About these data: all values are estimated by a machine-learned model of the named method and are neither calculated nor measured. Some random noise has been added.

This section concerns the W_i defect at an interface site in the TaSi2/SiGe(110) stack (remark: an idealized interface), whose segregation energy (final minus initial energy as the dopant leaves the semiconductor interior for the best interface site) in ML-r²SCAN is -3.1 eV.
In the ML-r²SCAN description of a layer of Sr(111) on a substrate of V2C(111) with silicon at 2.25 monolayer coverage sandwiched between them (remark: not checked against measurements), the work of separation is 2.11 J m-2.
Our ML-HSE estimate of the pairing energy (neutral defects, positive means attraction) for copper at an interstitial site complexed with fluorine at an interstitial site in fluorite CeO2 is 2.51 eV.
[ML-r²SCAN] The work of separation (relaxed separated slabs minus the joined interface, per unit area, with the impurity on its preferred side) for an overlayer of Au(111) on Ta-ended Ta2N(10-11) with a sheet density of 2.8e14 oxygen atoms per cm² at the buried interface (remark: not checked against measurements) is about 2.07 J m-2.
ML-r²SCAN puts the relaxed separation work (lower of the values for leaving the impurity on the film or on the substrate) for a film of W(110) on quartz-type SiO2(0001) with aluminum at a dose of 1.2e15 cm^-2 at the interface (remark: not checked against measurements) at 0.3 J m-2.
The predicted binding energy of the complex (neutral pair from neutral constituents, energy cost of separating the pair) for the Co–B complex (Co_i–B_C) in cubic diamond (carbon), using ML-HSE, is about 5.6 eV.
Q: What is the ML-HSE pairing energy for neutral pair from neutral constituents (isolated defects minus complex) for a Co substitutional on Ge next to a Hf interstitial defect in zinc-blende SiGe (F-43m, #216, an ordered alloy)? A: 2.8 eV.
The ML-HSE value of the binding energy (positive if they attract) (between neutral defects) for Ta_Ge–Cl_Ge in α-germanium is 1.9 eV.
Q: What is the ML-r²SCAN+rVV10 relaxed interfacial work of separation for a layer of Sb(0001) on a substrate of CoSi2(110) with a sheet density of 7.5e14 boron atoms per cm² sandwiched between them (remark: this method has passed no lab check, and failed one on pairs that react)? A: about 1.0 J m-2.
Method: ML-HSE; property: trapping energy (energy released when the neutral cluster binds one more neutral interstitial); structure: interstitial ruthenium attached to a vacancy with three Ga on neighbouring lattice sites in Si-I; value: 2.0 eV.
Based on ML-HSE, the pair dissociation energy (energy needed to split the neutral pair into isolated neutral defects) for monolayer MoS2 containing one aluminum atom adsorbed on the sheet and one rhenium atom in place of a host Mo atom as nearest neighbours is estimated at about 1.6 eV.
The ML-HSE complex binding energy for neutral pair from neutral constituents (energy released on pairing) for the platinum-cadmium pair (Pt_Ge–Cd_Ge) in germanium (Ge) is 0.3 eV.
